Neural-network predictions for possibly hypothetical materials (not simulated directly)

According to ML-r2SCAN+rVV10 with HSE06 band edges, the Ca2ZnN2 (001) [I4/mmm]/HgCdTe2 (001) [P-4m2] [zincblende (100)] interface has a valence band offset (Ca2ZnN2 relative to HgCdTe2) of 0.53 eV.

According to ML-r2SCAN+rVV10 with HSE06 band edges, the CuAlO2 (10-10) [P6_3/mmc]/BaO (100) [Fm-3m] interface has a valence band offset (CuAlO2 relative to BaO) of -0.99 eV.

At the ML-r2SCAN+rVV10 with HSE06 band edges level, the NiCl2 (0001) [R-3m]/Ba2PCl (10-14) [R-3m] interface shows a valence band offset (NiCl2 relative to Ba2PCl) of -2.66 eV.

According to ML-r2SCAN+rVV10 with HSE06 band edges, the MgI2 (0001) [P-3m1]/ZrO2 (110) [Pca2_1] interface has a valence band offset (MgI2 relative to ZrO2) of 0.02 eV.

At the ML-r2SCAN+rVV10 with HSE06 band edges level, the BaMg2Bi2 (10-11) [P-3m1]/MgTe (10-10) [P6_3mc] interface shows a valence band offset (BaMg2Bi2 relative to MgTe) of 1.75 eV.

At the ML-r2SCAN+rVV10 with HSE06 band edges level, the SiC (110) [F-43m]/YF3 (111) [Pnma] interface shows a valence band offset (SiC relative to YF3) of 5.53 eV.

According to ML-r2SCAN+rVV10 with HSE06 band edges, the AlN (11-20) [P6_3mc]/Si (100) [Fd-3m] interface has a valence band offset (AlN relative to Si) of -2.95 eV.

According to ML-r2SCAN+rVV10 with HSE06 band edges, the InAs (110) [F-43m]/AgAlS2 (110) [I-42d] interface has a valence band offset (InAs relative to AgAlS2) of 1.24 eV.

According to ML-r2SCAN+rVV10 with HSE06 band edges, the ScAlN2 (110) [Pmc2_1] [wurtzite (10-10)]/InSe (0001) [P6_3/mmc] interface has a valence band offset (ScAlN2 relative to InSe) of 0.36 eV.

According to ML-r2SCAN+rVV10 with HSE06 band edges, P63/mmc MoTe2(0001) on I41/amd TiO2(101) has a valence band offset (MoTe2 relative to TiO2) of 3.00 eV.

According to ML-r2SCAN+rVV10 with HSE06 band edges, R-3m NiBr2(0001) on I-42d CuInS2(110) has a valence band offset (NiBr2 relative to CuInS2) of -1.48 eV.

According to ML-r2SCAN+rVV10 with HSE06 band edges, the KMgF3 (110) [Pm-3m]/BiAlO3 (11-20) [R3c] interface has a valence band offset (KMgF3 relative to BiAlO3) of -3.31 eV.

According to ML-r2SCAN+rVV10 with HSE06 band edges, the InNbO4 (010) [P2/c]/KPrS2 (10-14) [R-3m] interface (remark: 4f levels left out) has a valence band offset (InNbO4 relative to KPrS2) of -1.78 eV.

According to ML-r2SCAN+rVV10 with HSE06 band edges, the La2O3 (0001) [P-3m1]/SnO2 (100) [P4_2/mnm] interface has a valence band offset (La2O3 relative to SnO2) of 1.01 eV.

According to ML-r2SCAN+rVV10 with HSE06 band edges, the LaAlO3 (11-20) [R-3c]/GaAs (110) [F-43m] interface has a valence band offset (LaAlO3 relative to GaAs) of -3.84 eV.

At the ML-r2SCAN+rVV10 with HSE06 band edges level, F-43m CdS(110) on P4/nmm BiOI(001) shows a valence band offset (CdS relative to BiOI) of 0.58 eV.